Estimates, from a fitted model

# ML-estimated total thermal conductivity [W/(m K)]; ML-estimated formation enthalpy [eV/atom]; ML-estimated atomic volume Ω [Å³/atom]; ML-estimated bulk modulus B [gigapascals]; ML-estimated Debye temperature θ_D [kelvin]
barium chromium sulfide (BaCr2S4): 1.80 -1.38 21 67 300
iron cobalt selenide (Fe0.53Co0.47Se): 3.29 -0.36 18.4 46 220
Zn2Co12As7: 1.98 -0.25 12.9 160 360
BiNaSO: 1.20 -1.15 19.5 46 230
terbium ytterbium oxide (TbYbO3): 3.38 -3.82 13.7 150 400
lutetium neodymium vanadium oxide (Lu0.995Nd0.005VO4): 7.6 -3.15 12.9 150 410
SnPTe3: 0.85 -0.12 31 28 150
Tl8GeS6: 0.452 -0.38 28 20 120
samarium niobium oxide (Sm3NbO7): 0.97 -3.59 13.9 130 430
Yb2CdNiS5: 2.08 -1.42 21 74 250
calcium telluride (CaTe2): 1.66 -1.22 32 39 220
In6Ag3Yb2Li3Se15: 0.97 -0.92 25 44 190
Al2SeO2: 7.9 -2.66 14.7 90 510
lanthanum calcium boride (La0.6Ca0.4B6): 45.7 -0.47 9.9 170 860
Mg2Ge0.09Si0.91: 4.82 -0.24 21 55 570
titanium bismuth oxide (Ti0.99Bi0.01O2): 6.8 -3.25 10.7 210 740
AgSbSe1.8O0.2: 0.336 -0.28 24 47 170
ZnLi2SnTe4: 2.56 -0.63 30 28 180
CuY5IO10: 2.62 -3.09 13.8 130 420
Sr3Si2P4: 2.83 -1.00 25 54 340
YZr2NaO6: 2.52 -3.54 12.9 140 550
LaGa2Sb1.9O0.1: 5.5 -0.73 26 64 240
RbTe3Ag5: 0.193 -0.34 27 35 140
lithium sodium iridium oxide (Li1.9Na0.1IrO3): 3.82 -1.59 9.3 110 410